Properties predicted by machine learning for real and hypothetical materials (not first-principles results)

ML-r2SCAN with HSE06 band edges run on CdGeP₂ (Pna2₁), substitutional vanadium on the Ge site (remark: further charges may be stable) finished: transition level above valence band (+1/0) = 0.2 eV
ML-r2SCAN meta-GGA run on Ir₁₂Sc₇C₁₁O₉ (Pmma) finished: bulk modulus = 238 GPa